Estimated by a model fitted to DFT

Q: What does surrogate r2SCAN+rVV10 give for orthorhombic Cu3Ge(001) deposited on CsCl-type TbZn(100)?
A: The work per unit area to separate the interface into two free surfaces is 2.87 J m⁻².

Q: What does surrogate r2SCAN+rVV10 give for P63/mmc Dy(0001) on Cmcm ZrSi(010)?
A: The work per unit area to separate the interface into two free surfaces is 2.78 J m⁻².

Task: estimate the surrogate r2SCAN+rVV10 result for I-43d Y2C3(100) on Fm-3m LaS(100).
Answer: work per unit area to separate the interface into two free surfaces 1.28 J m⁻²

Task: estimate the surrogate r2SCAN+rVV10 result for Fm-3m LaTe(100) on P-62m Pd2Si(0001).
Answer: work per unit area to separate the interface into two free surfaces 1.83 J m⁻²

Q: What does surrogate r2SCAN+rVV10 give for P63/mmc NiSb(10-10) on C2/m In2Ge2O7(010) (remark: this method failed a lab check: work of separation)?
A: The work per unit area to separate the interface into two free surfaces is 0.84 J m⁻².

Q: What does surrogate r2SCAN+rVV10 give for trigonal Ta2C(10-10) deposited on hexagonal LiPd(10-10)?
A: The work per unit area to separate the interface into two free surfaces is 4.24 J m⁻².

Task: estimate the surrogate r2SCAN+rVV10 result for fcc Rh(110) deposited on orthorhombic GeSe(001) (remark: this method failed a lab check: work of separation).
Answer: work per unit area to separate the interface into two free surfaces 2.63 J m⁻²

Task: estimate the surrogate r2SCAN+rVV10 result for rhombohedral Ba3Nb2O8(01-12) deposited on NaCl-type LiH(100).
Answer: work per unit area to separate the interface into two free surfaces 0.41 J m⁻²

Q: What does surrogate r2SCAN+rVV10 give for fcc Au(110) deposited on orthorhombic BaH2(001) (remark: this method failed a lab check: work of separation)?
A: The work per unit area to separate the interface into two free surfaces is 1.39 J m⁻².

Task: estimate the surrogate r2SCAN+rVV10 result for Fm-3m Al(100) on P21/m NbSe3(001).
Answer: work per unit area to separate the interface into two free surfaces 0.91 J m⁻²

Q: What does surrogate r2SCAN+rVV10 give for orthorhombic CrB(010) deposited on cubic PbSe(100) (remark: this method failed a lab check: work of separation)?
A: The work per unit area to separate the interface into two free surfaces is 2.24 J m⁻².

Task: estimate the surrogate r2SCAN+rVV10 result for I4/m Ti5Se4(110) on R-3m LiPb(11-20).
Answer: work per unit area to separate the interface into two free surfaces 0.79 J m⁻²

Task: estimate the surrogate r2SCAN+rVV10 result for rhombohedral CuGaO2(01-12) deposited on orthorhombic CaNb2O4(100).
Answer: work per unit area to separate the interface into two free surfaces 1.26 J m⁻²

Q: What does surrogate r2SCAN+rVV10 give for cubic LaCd(110) deposited on fcc Cu(111)?
A: The work per unit area to separate the interface into two free surfaces is 2.48 J m⁻².

Q: What does surrogate r2SCAN+rVV10 give for orthorhombic Nb3B4(001) deposited on tetragonal Hf3Ge2(100)?
A: The work per unit area to separate the interface into two free surfaces is 4.14 J m⁻².

Task: estimate the surrogate r2SCAN+rVV10 result for L12 Ni3Si(110) deposited on cubic TiRu(110).
Answer: work per unit area to separate the interface into two free surfaces 4.95 J m⁻²

Task: estimate the surrogate r2SCAN+rVV10 result for WC-type ZrTe(10-10) deposited on rhombohedral RbLaO2(0001) (remark: this method failed a lab check: work of separation).
Answer: work per unit area to separate the interface into two free surfaces 0.32 J m⁻²

Task: estimate the surrogate r2SCAN+rVV10 result for P6/mmm NbB2(0001) on I4/mcm CuAl2(101).
Answer: work per unit area to separate the interface into two free surfaces 4.15 J m⁻²

Task: estimate the surrogate r2SCAN+rVV10 result for orthorhombic ScGe(001) deposited on SiC(110) [F-43m] (remark: this method failed a lab check: work of separation).
Answer: work per unit area to separate the interface into two free surfaces 2.37 J m⁻²

Q: What does surrogate r2SCAN+rVV10 give for orthorhombic Cu2SnTe3(010) deposited on CaCu5-type YCo5(0001)?
A: The work per unit area to separate the interface into two free surfaces is 1.83 J m⁻².

Q: What does surrogate r2SCAN+rVV10 give for cubic RuAl(110) deposited on cubic CoSi(100)?
A: The work per unit area to separate the interface into two free surfaces is 4.24 J m⁻².

Q: What does surrogate r2SCAN+rVV10 give for cubic CsF(110) deposited on tetragonal BaTiO3(100)?
A: The work per unit area to separate the interface into two free surfaces is 0.88 J m⁻².

Q: What does surrogate r2SCAN+rVV10 give for cubic LaPb3(110) deposited on orthorhombic LaYO3(100) (remark: this method failed a lab check: work of separation)?
A: The work per unit area to separate the interface into two free surfaces is 1.09 J m⁻².

Task: estimate the surrogate r2SCAN+rVV10 result for cubic HfRu(110) deposited on orthorhombic LaRh(111).
Answer: work per unit area to separate the interface into two free surfaces 3.29 J m⁻²